Machine-learning estimates, not calculations

ML-predicted DFT-HSE06 gives titanium substituting for indium next to titanium substituting for indium in bixbyite indium sesquioxide [Ia-3] a binding energy (positive if they attract) (Ti_In(+1) + Ti_In(+1) → Ti_In–Ti_In(+2)) of -0.25 eV.

surrogate DFT-HSE06 predicts that sulfur substituting for oxygen next to a fluorine interstitial defect in monoclinic gallia (remark: shallow levels aren't counted) has a transition level above valence band (+1/-1) of 2.38 eV.

surrogate DFT-HSE06 gives a carbon interstitial defect next to a chlorine interstitial defect in zinc(II) oxide (remark: shallow levels aren't counted) a transition level above valence band (+3/+2) of 0.5 eV.

ML-predicted DFT-HSE06 predicts that a nickel interstitial defect next to a vanadium interstitial defect in aluminum nitride (remark: shallow levels aren't counted) has a transition level below conduction band (+1/0) of 1.39 eV.

ML-DFT-HSE06 predicts that zinc substituting for gallium next to a manganese interstitial defect in gallium(III) nitride (remark: shallow levels aren't counted) has a transition level above valence band (+2/+1) of 1.29 eV.

ML-predicted DFT-HSE06 predicts that yttrium substituting for zirconium next to a beryllium interstitial defect in monoclinic zirconium oxide has a binding energy (positive if they attract) (Y_Zr(0) + Be_i(+2) → Y_Zr–Be_i(+2)) of 0.27 eV.

estimated DFT-HSE06 gives yttrium substituting for hafnium next to interstitial oxygen in monoclinic hafnium dioxide (remark: shallow levels aren't counted) a transition level above valence band (+1/0) of 1.2 eV.

ML-predicted DFT-r2SCAN predicts that vacancy-mediated manganese diffusion on the carbon sublattice in diamond-cubic carbon (q=+1) has a migration barrier of 8.1 eV.